Estimates, from a fitted model

For each compound: ML-estimated direct gap E_g^d [eV]; ML-estimated Debye temperature [kelvins]; ML-estimated enthalpy of formation ΔH_f [eV/atom]; ML-estimated volume per atom [Å³]; ML-estimated bandgap [eV]
Rb2AgBiBr4.5I1.5 = 2.47 132 -1.14 36.9 2.13
Ag2Se4SiZn = 2.31 204 -0.48 23.7 2.36
Ga1.3Fe0.7O3 = 3.23 585 -2.04 10.39 2.55
SrNdNaTe3 = 2.13 183 -1.62 33.7 2.20
Si2NBr5 (P21/c) = 5.55 133 -1.03 30.9 5.43
Mn2Ga2O5 = 3.02 490 -2.18 11.11 3.27